FeV$_{2}$Y (P6$_{3}$/mmc) was studied in ML-DFT (r2SCAN), where its R at λ = 633 nm equals 56.2 %. Within ML-DFT (r2SCAN), Mg3Au3Sn (P63/m) is found to have a R at λ = 633 nm of 78.3 %. Al$_{9}$BaMgO$_{12}$Sr$_{2}$Zr (P4/mmm) was studied in ML-r2SCAN+rVV10, where its R at λ = 633 nm equals 27.9 %. Within ML-DFT (r2SCAN), Se$_{2}$ThU (P-6m2) is found to have a R at λ = 633 nm of 45.7 %. CNb$_{3}$Sr$_{10}$Te$_{8}$ (R3) was studied in ML-DFT (r2SCAN), where its R at λ = 633 nm equals 25.2 %. Within ML-r2SCAN+rVV10, Bi$_{12}$Ca$_{2}$Ga$_{3}$In (Pm) is found to have a R at λ = 633 nm of 70.3 %. Ca$_{3}$InMg$_{2}$Pd$_{3}$ (P4/mmm) was studied in ML-DFT (r2SCAN), where its R at λ = 633 nm equals 73.6 %. Al$_{8}$Cu$_{3}$Pd$_{4}$Sc$_{18}$Sr$_{4}$ (P-62m) was studied in ML-DFT (r2SCAN), where its R at λ = 633 nm equals 53.4 %. Within ML-DFT (r2SCAN), Ga$_{5}$GeSi$_{2}$Ti$_{4}$V$_{12}$ (Pmmm) is found to have a R at λ = 633 nm of 55.8 %. Within ML-DFT (r2SCAN), AgAu$_{2}$Ca$_{6}$ (P-31m) is found to have a R at λ = 633 nm of 73.2 %. AlPtGaGe (Cmc21) was studied in ML-DFT (r2SCAN), where its R at λ = 633 nm equals 57.7 %. Within ML-DFT (r2SCAN), BiHf$_{4}$N$_{2}$Sn (P-6m2) is found to have a R at λ = 633 nm of 56.8 %. Ag$_{3}$Fe$_{3}$S$_{2}$Te$_{2}$ (P2$_{1}$/m) was studied in ML-r2SCAN+rVV10, where its R at λ = 633 nm equals 38.6 %. Cu$_{8}$NiY$_{3}$ (R3m) was studied in ML-DFT (r2SCAN), where its R at λ = 633 nm equals 57.9 %. ErMnPt$_{4}$ (F-43m) was studied in ML-DFT (r2SCAN), where its R at λ = 633 nm equals 54.0 %. Within ML-DFT (r2SCAN), AgBZnZr (R3m) is found to have a R at λ = 633 nm of 56.4 %. CCoGaSc$_{2}$ (P4/mmm) was studied in ML-DFT (r2SCAN), where its R at λ = 633 nm equals 49.9 %. Ca2Pd3Ga2 (C2/m) was studied in ML-DFT (r2SCAN), where its R at λ = 633 nm equals 60.0 %. Within ML-DFT (r2SCAN), La8Ni2IrRh8Cl (P1) is found to have a R at λ = 633 nm of 53.9 %. FeSb$_{2}$Sr (P4/nmm) was studied in ML-DFT (r2SCAN), where its R at λ = 633 nm equals 46.0 %. Within ML-DFT (r2SCAN), Au$_{4}$CaGa$_{2}$Sr (R-3m) is found to have a R at λ = 633 nm of 73.0 %. LaOPSb (P4/nmm) was studied in ML-DFT (r2SCAN), where its R at λ = 633 nm equals 38.8 %. Within ML-DFT (r2SCAN), Ba2Ga3CoCu4PdPt8 (R-3m) is found to have a R at λ = 633 nm of 58.6 %. Within ML-DFT (r2SCAN), Al$_{49}$GeLa$_{16}$Si$_{7}$Zn$_{7}$ (P-4m2) is found to have a R at λ = 633 nm of 63.1 %. Cu$_{2}$FeTa (I-4m2) was studied in ML-DFT (r2SCAN), where its R at λ = 633 nm equals 55.0 %. Within ML-DFT (r2SCAN), Y11Cu4Al9 (R3) is found to have a R at λ = 633 nm of 55.3 %. Ge$_{2}$NiRhY (I-4m2) was studied in ML-DFT (r2SCAN), where its R at λ = 633 nm equals 49.5 %. Ni$_{3}$Pt$_{4}$Ti$_{2}$ (C2/m) was studied in ML-DFT (r2SCAN), where its R at λ = 633 nm equals 59.3 %. AuBa$_{2}$O$_{6}$Zn (Cmmm) was studied in ML-DFT (r2SCAN), where its R at λ = 633 nm equals 17.2 %. Within ML-DFT (r2SCAN), CuMg$_{3}$Ti$_{2}$ (Cmmm) is found to have a R at λ = 633 nm of 62.2 %. Sc$_{2}$Se$_{4}$Th (Cmmm) was studied in ML-DFT (r2SCAN), where its R at λ = 633 nm equals 10.8 %. Within ML-DFT (r2SCAN), Al$_{4}$LaRh (Pmma) is found to have a R at λ = 633 nm of 59.6 %.